Neural-network predictions for possibly hypothetical materials (not simulated directly)

| crystal | theory | remark | valence offset (film less substrate) [eV] |
|---|---|---|---|
| SrZrO₃(110) [Pm-3m]/InP(110) [F-43m] heterostructure, coincidence cell 2 | ML-r2SCAN+rVV10 with HSE06 band edges | - | -2.60 |
| IrAs₃(100) [Im-3]/SrSiO₃(100) [C2/c] heterostructure, coincidence cell 2 | ML-r2SCAN+rVV10 with HSE06 band edges | - | 3.66 |
| AgInTe₂(110) [I-42d]/TeO₃(01-12) [R-3c] heterostructure, coincidence cell 2 | ML-r2SCAN+rVV10 with HSE06 band edges | - | 2.76 |
| P43212 Cu2S(100) on F-43m CdS(110) | ML-r2SCAN+rVV10 with HSE06 band edges | - | 0.98 |
| AgYTe₂(100) [P-42₁m]/InP(110) [F-43m] heterostructure | ML-r2SCAN+rVV10 with HSE06 band edges | - | 0.48 |
| LiF(100) [Fm-3m]/AgCu₂PS₄(010) [Pmn2₁] heterostructure | ML-r2SCAN+rVV10 with HSE06 band edges | - | -3.59 |
| Tl₂PtCl₆(111) [Fm-3m]/La₂O₃(01-11) [P-3m1] heterostructure | ML-r2SCAN+rVV10 with HSE06 band edges | - | -1.00 |
| RbSmO₂(0001) [R-3m]/AgScO₂(0001) [R-3m] heterostructure | ML-r2SCAN+rVV10 with HSE06 band edges | 4f levels left out | -0.46 |
| Cmcm Sr2Ta2O7(010) on R-3m Bi2Te2S(0001) | ML-r2SCAN+rVV10 with HSE06 band edges | - | -2.06 |
| F-43m NbRuSb(100) on Pbam Ca2SnO4(010) | ML-r2SCAN+rVV10 with HSE06 band edges | - | 2.89 |
| F-43m InP(110) on Imma SiB3(110) | ML-r2SCAN+rVV10 with HSE06 band edges | - | 0.21 |
| La₂O₃(0001) [P-3m1]/CaCd₂As₂(0001) [P-3m1] heterostructure, coincidence cell 2 | ML-r2SCAN+rVV10 with HSE06 band edges | - | -2.94 |
| Nd₂O₂S(01-11) [P-3m1]/Si₂N₂O(100) [Cmc2₁] heterostructure | ML-r2SCAN+rVV10 with HSE06 band edges | 4f levels left out | 1.04 |
| FeAs₂(010) [Pnnm]/Ta₂O₅(100) [C2/c] heterostructure | ML-r2SCAN+rVV10 with HSE06 band edges | - | 2.87 |
| SrGd₂O₄(001) [Pnma]/SrTiO₃(100) [Pm-3m] heterostructure | ML-r2SCAN+rVV10 with HSE06 band edges | 4f levels left out | 0.06 |
| Te(10-10) [P3₁21]/HfO₂(100) [P4₂/nmc] heterostructure | ML-r2SCAN+rVV10 with HSE06 band edges | - | 2.63 |